# Output of a DFT surrogate for known or invented materials (not first-principles results)

| crystal | symmetry | system | theory | result |
|---|---|---|---|---|
| Mg2TiIr3 | Cmmm | - | ML-r²SCAN | Im ε_inter at ħω = 1.25 eV 16.3 |
| ZnNAs | P3m1 | - | ML-r2SCAN+rVV10 | atomisation energy per atom including spin-orbit effects 3.19 eV per atom |
| Pm-3m KHgF3(110)/Pm-3m CsPbCl3(110) heterointerface | - | - | ML-r2SCAN+rVV10 with HSE06 band edges | conduction band offset ΔEc (positive if lower in the substrate) -1.25 eV |
| Y7TiAg4 | Cm | - | ML-r²SCAN | ρ 5.79 g/cm^3 |
| C8H10BrN3O2 | Cc | - | ML-r2SCAN+rVV10 shifted to the HSE06 gap | index of refraction along c at a wavelength of 589 nm 1.84 |
| La3Pt4Au2 | C2/m | - | ML-r²SCAN | Im ε_inter at ħω = 5 eV 7.89 |
| Fe2Co2BeAs2 | I4/m | - | ML-r2SCAN+rVV10 | modulus of hydrostatic compression 120 GPa |
| N4GaZn | Cm | - | ML-r²SCAN | lowest bulk plasmon energy 2.5 eV |
| LaNi9As5 | P63/mmc | - | ML-r²SCAN | spectral reflectance R(λ) at 633 nm 50.6 % |
| La3HfSc3B2Ru | P63mc | - | ML-r²SCAN | D(EF) with spin-orbit interaction 0.82 per eV per atom |
| Al(111)–PdCoO2(01−12) interface | - | - | ML-r2SCAN+rVV10 | interfacial distance 1.47 Å |
| BaZn(PO4)F | Cc | (33-1) surface, from the bulk band edges | ML-r²SCAN | CBM depth below vacuum 1.93 eV |